# Output of a DFT surrogate for real and hypothetical materials

tetragonal Nb-Pd-Co-Be compound NbPd₁₂Co₃Be₃₂ [No. 119] / ML-r2SCAN / modulus of rigidity (G) 109 GPa